Predictions of a model fitted to DFT for known or invented materials (not first-principles results).

formula, space group, case, method, remark, result
BaMg2P2, #139, "(100) slab, from the bulk band edges", ML-r2SCAN meta-GGA, -, VBM depth below vacuum 4.10 eV
"junction between GaN and In0.1875Al0.5625Ga0.25N, (0001) orientation, at the in-plane lattice constant of AlN", -, -, ML-HSE06 + SOC, this method failed a lab check, Ec(In0.1875Al0.5625Ga0.25N) - Ec(GaN) -0.01 eV